Estimates, from a fitted model

# ML-estimated atomic volume Ω [Å³]; ML-estimated thermal conductivity [W/(m K)]; ML-estimated Debye temperature θ_D [K]; ML-estimated coefficient of thermal expansion [10⁻⁶/K]; ML-estimated enthalpy of formation from the elements [eV/atom]
Cu2 Mn1 O2 S2 Sr2 | 15.89 2.04 285 14.7 -1.80
F2 Ge1 H1 I2 O6 Rb3 | 18.18 0.63 210 31.2 -1.58
Ba1 C8 Cs2 O8 Pd2 | 19.22 1.85 208 18.6 -1.09
Ag3 Ta1 | 16.90 43.0 240 12.9 0.23
Ga1 H5 N1 Nd1 O9 P2 (P-1, #2) | 10.39 1.34 428 14.4 -2.05
Ba0.3Mn0.7S | 22.7 1.50 282 13.8 -1.50
Ba1 Cu1 Ge4 O10 (P4/ncc, #130) | 14.21 2.86 347 6.8 -2.04
Eu2 Ge1 Te3 (Pnma, #62) | 32.6 1.03 186 16.0 -1.32
Ca2 Mn1 O3 Pb1 S1 | 16.66 1.84 309 13.1 -2.25
H24 I6 Li3 O12 Ru1 | 13.54 1.44 217 25.3 -0.99
H2 La3 O4 Se2 Ta1 | 16.90 2.02 263 12.3 -2.56
Ga1 Ir3 | 14.11 13.4 264 8.8 -0.22
Co1 In1 Nd3 S7 | 22.2 1.13 268 11.3 -1.72
P21/c AlAsH7C2FCl5 | 16.82 1.21 187 29.4 -0.77
Al3P4H12O20 | 9.40 2.02 516 17.0 -2.07
Rb3P | 40.6 0.76 142 40.0 -0.34
Ga7 K3 S18 Sn3 | 24.5 1.34 238 13.8 -0.95
Al1 B3 Ni2 | 8.92 32.7 642 9.3 -0.31
La1 S6 Sc1 Tm2 | 22.2 1.23 294 11.5 -2.33
Pm-3m YbPtF3 | 13.93 2.12 254 12.3 -2.96
Ce0.7Pr0.3 | 34.3 6.9 134 7.6 -0.07
YInRh | 21.0 15.6 236 12.8 -0.74
Bi4 Ge3 Se12 (I-43d, #220) | 27.3 0.69 180 12.6 -0.34
Ca0.1La0.9Sn3 | 27.2 16.0 205 16.5 -0.62